* film of Ir3Ti on HfSiO4, with 7 interfacial O atoms per nm²: ML-DFT-r2SCAN (remark: a learned potential made the glass) unrelaxed work of separation 2.0 J m-2
* Y3Pt on amorphous HfO2: ML-DFT-r2SCAN (remark: a learned potential made the glass) unrelaxed work of separation 3.6 J m-2